Machine-learning estimates for possibly hypothetical materials (not simulated directly)

[ML-DFT (r2SCAN)] bcc chromium metal, isolated Ti impurity: impurity solution energy relative to its pure element = 0.39 eV
[ML-r²SCAN+rVV10 with HSE06 band edges] P4/nmm LaOCl(001) on Pnma Ca2SiO4(100): valence band offset of LaOCl with respect to Ca2SiO4 = -1.91 eV
[an ML model of a dielectric-dependent hybrid + SOC] PbHfO3/BiInO3 heterojunction, strained to SrTiO3 (001) (remark: this method failed a lab check): valence band offset of PbHfO3 with respect to BiInO3 = 0.03 eV
[ML-DFT (r2SCAN)] Na3BeH5 (P1, no. 1): CBM effective mass = 0.77 m_0
[ML-DFT (r2SCAN)] largely disordered AlPt deposited on amorphous Al2O3, interfacial oxygen 7 nm⁻² (remark: a learned potential made the glass): work of separation with slabs frozen at the interface geometry = 3.32 J m-2
[ML-r²SCAN+rVV10 with HSE06 band edges] LiAsO4 (C2/m, no. 12), molybdenum dopant on an arsenic site (Mo_As) (remark: further charges may be stable): donor level (+1/0) above E_v = 2.70 eV
[ML-r²SCAN, quasi-harmonic to first order] Sr2GaVO6 (P1, no. 1): r2SCAN-calculated average linear thermal expansivity at T = 300 K = 12.0 ppm/K
[ML-DFT (r2SCAN)] CaPb3 on 4H-SiC(000-1): interface energy = 1.57 J m-2
[ML-r²SCAN+rVV10] CuCa(NpO3)4 (P-1): valence-band hole effective mass = 8.4 m_0
[ML-r²SCAN+rVV10] Pb2HfO4(021) surface (Pbam, no. 55), from the bulk band edges: ionization energy = 5.20 eV
[ML-HSE06 + SOC] InxGa1−xAs (x = 0.0625)/In0.25Al0.25Ga0.5As heterojunction, strained to Si0.15625Ge0.84375 (001) (remark: this method failed a lab check): conduction band offset of In0.25Al0.25Ga0.5As with respect to In0.0625Ga0.9375As = 0.12 eV
[ML-DFT (r2SCAN)] tin tetrafluoride (I41/amd, no. 141): modulus of rigidity (G) = 42.1 GPa
[ML-hybrid DFT (HSE06)] Sr5Sn2As6 (Pbam, no. 55), germanium dopant on an arsenic site (Ge_As) (remark: further charges may be stable): acceptor level (0/−1) above E_v = 0.34 eV
[ML-HSE06 + SOC] GaAs1−xPx (x = 0.5)/AlxGa1−xP (x = 0.0625) heterojunction, strained to GaP (110) (remark: this method failed a lab check): valence band offset of GaAs0.5P0.5 with respect to Al0.0625Ga0.9375P = 0.47 eV
[ML-DFT (r2SCAN)] LiGdI4(010) surface (P2/c, no. 13): ionization energy = 6.79 eV
[ML-r²SCAN+rVV10] C9H5N3 (P21/c): valence-band hole effective mass = 4.8 m_0